The numbers that follow are not calculations or measurements: all are machine-learned estimates of what the specified method would give. Some random noise has been added.

When the vacancy-dopant cluster Sb3SnV in α-germanium is treated with ML-HSE06, the total association energy (energy released when the vacancy and all dopants come together, all species neutral) is about 5.1 eV.
According to ML-HSE06, the association energy (positive = bound) for neutral pair from neutral constituents for the (N<sub>i</sub> + W<sub>Si</sub>) complex in diamond cubic Si (Fd-3m, No. 227) equals 2.15 eV.
Method: ML-HSE06; property: overall binding energy; structure: a cluster of two In and one Sb substituted next to a vacancy in diamond-cubic Ge (remark: all defects neutral); value: 3.29 eV.
Property: incremental binding energy (separate cluster and interstitial minus the combined complex, all neutral); system: the F_i defect trapped by a monovacancy with three Sn substituted in its first shell in α-germanium; ML-HSE06 value: 1.6 eV.
System: the oxygen interstitial added to the N2V cluster in diamond-cubic germanium (remark: all defects neutral); functional: ML-HSE06; binding energy of the added interstitial: 2.0 eV.
For the silver interstitial added to the dopant-decorated vacancy Si4V in diamond-cubic Ge (Fd-3m) (remark: all defects neutral), we find the ML-HSE06 interstitial trapping energy to be 3.5 eV.
For reference, the ML-HSE06 total binding energy (neutral cluster relative to all its separate neutral parts, positive if bound) for the vacancy-centred CGeV cluster in diamond cubic Si is 0.9 eV.
Going by ML-HSE06, the incremental binding energy (separate cluster and interstitial minus the combined complex, all neutral) for the complex formed when hafnium at an interstitial site joins a single CV defect in Ge should be about 4.77 eV.
